Estimated by a model fitted to DFT

At the surrogate r2SCAN+rVV10 level, Fm-3m Al(100) on Fm-3m Ni(111) shows a work per unit area to separate the interface into two free surfaces of 4.11 J m-2.
At the surrogate r2SCAN+rVV10 level, a tetragonal MoO2(100)/HoTl(110) stack shows a work per unit area to separate the interface into two free surfaces of 2.47 J m-2.
According to surrogate r2SCAN+rVV10, a TaNi3(010)/TbTe(100) stack has a work per unit area to separate the interface into two free surfaces of 2.87 J m-2.
According to surrogate r2SCAN+rVV10, a SrTl(111)/Ni3S2(10-11) stack has a work per unit area to separate the interface into two free surfaces of 1.46 J m-2.
At the surrogate r2SCAN+rVV10 level, I4/mmm ZrH2(101) on Cmcm CaSO4(001) (remark: this method failed a lab check: work of separation) shows a work per unit area to separate the interface into two free surfaces of 0.44 J m-2.
According to surrogate r2SCAN+rVV10, Pt3Sn(111) on a TaN(001) (rock salt structure) substrate (remark: this method has passed no lab check, and failed one on pairs that react) has a reversible work per unit area to separate the interface into two free surfaces of 3.07 J m-2.
According to surrogate r2SCAN+rVV10, a BaMg2P2(10-11)/Ba3In2O6(001) stack has a work per unit area to separate the interface into two free surfaces of 1.22 J m-2.
At the surrogate r2SCAN+rVV10 level, I4/mmm VNi3(112) on P4/mmm TaRu(110) shows a work per unit area to separate the interface into two free surfaces of 5.33 J m-2.
According to surrogate r2SCAN+rVV10, a TiO(001)/HfSiO4(110) stack (remark: this method failed a lab check: work of separation) has a work per unit area to separate the interface into two free surfaces of 1.8 J m-2.
At the surrogate r2SCAN+rVV10 level, P6/mmm NbB2(0001) on Fm-3m SrF2(111) (remark: this method failed a lab check: work of separation) shows a work per unit area to separate the interface into two free surfaces of 0.64 J m-2.
According to surrogate r2SCAN+rVV10, a TiAl3(112)/Cu(111) stack has a work per unit area to separate the interface into two free surfaces of 3.19 J m-2.
According to surrogate r2SCAN+rVV10, an YZn(100)/Ta2Ni(101) stack has a work per unit area to separate the interface into two free surfaces of 3.79 J m-2.
At the surrogate r2SCAN+rVV10 level, Nb(110) on a Cu2O(111) (cuprite structure) substrate (remark: this method failed a lab check: a work of adhesion's change between two substrates) shows a reversible work per unit area to separate the interface into two free surfaces of 3.17 J m-2.
At the surrogate r2SCAN+rVV10 level, a rhombohedral LaAlO3(11-20)/CaF2(110) stack shows a work per unit area to separate the interface into two free surfaces of 1.15 J m-2.
At the surrogate r2SCAN+rVV10 level, a NiS(10-11)/TiAl(110) stack shows a work per unit area to separate the interface into two free surfaces of 3.1 J m-2.
According to surrogate r2SCAN+rVV10, an YSi(010)/InF3(10-14) stack (remark: this method failed a lab check: work of separation) has a work per unit area to separate the interface into two free surfaces of 3.18 J m-2.
At the surrogate r2SCAN+rVV10 level, a PbTi3O7(001)/MgAl2C2(0001) stack shows a work per unit area to separate the interface into two free surfaces of 1.3 J m-2.
According to surrogate r2SCAN+rVV10, a Pt2Si(101)/ThTe(110) stack has a work per unit area to separate the interface into two free surfaces of 2.57 J m-2.
According to surrogate r2SCAN+rVV10, a MgPd(110)/Si(110) stack (remark: this method failed a lab check: work of separation) has a work per unit area to separate the interface into two free surfaces of 2.63 J m-2.
At the surrogate r2SCAN+rVV10 level, Pm-3m TbZn(100) on Imm2 Cu2GeTe3(010) shows a work per unit area to separate the interface into two free surfaces of 2.25 J m-2.
According to surrogate r2SCAN+rVV10, Ir(001) on a GaN(11−20) (wurtzite structure) substrate (remark: this method failed its lab check) has a reversible work per unit area to separate the interface into two free surfaces of 2.75 J m-2.
According to surrogate r2SCAN+rVV10, a VB(001)/Ni2Ge(101) stack has a work per unit area to separate the interface into two free surfaces of 4.62 J m-2.
According to surrogate r2SCAN+rVV10, Ir(001) on NaCl(110) (rock salt structure) (remark: this method failed a lab check: a work of adhesion's change between two substrates) has a reversible work per unit area to separate the interface into two free surfaces of 0.81 J m-2.
At the surrogate r2SCAN+rVV10 level, a Cu(110)/Sr2Sn(101) stack (remark: this method failed a lab check: work of separation) shows a work per unit area to separate the interface into two free surfaces of 1.88 J m-2.
According to surrogate r2SCAN+rVV10, a Hf2N2S(01-11)/CaMgC2O6(10-11) stack has a work per unit area to separate the interface into two free surfaces of 0.43 J m-2.
According to surrogate r2SCAN+rVV10, an In(110)/NbSe2(0001) stack has a work per unit area to separate the interface into two free surfaces of 0.81 J m-2.
At the surrogate r2SCAN+rVV10 level, a RbLuO2(0001)/YPO4(100) stack shows a work per unit area to separate the interface into two free surfaces of 0.45 J m-2.
At the surrogate r2SCAN+rVV10 level, a Zr5Si3(10-10)/Co2FeSi(100) stack shows a work per unit area to separate the interface into two free surfaces of 4.37 J m-2.
At the surrogate r2SCAN+rVV10 level, P6/mmm HfB2(10-11) on P4/nmm InBi(001) shows a work per unit area to separate the interface into two free surfaces of 1.08 J m-2.
According to surrogate r2SCAN+rVV10, a CuInSe2(110)/ZrOS(110) stack has a work per unit area to separate the interface into two free surfaces of 1.1 J m-2.
According to surrogate r2SCAN+rVV10, Ca(001) on HfO2(101) (tetragonal zirconia structure) (remark: this method failed a lab check: a work of adhesion's change between two substrates) has a reversible work per unit area to separate the interface into two free surfaces of 1.24 J m-2.
At the surrogate r2SCAN+rVV10 level, an YPd3(111)/Fe(110) stack shows a work per unit area to separate the interface into two free surfaces of 3.37 J m-2.